# Learned estimates of DFT results for materials that may not exist

[ML-r2SCAN+rVV10] bilayer BaLuSe2F (remark: this method failed a lab check): work of separation = 0.335 J/m^2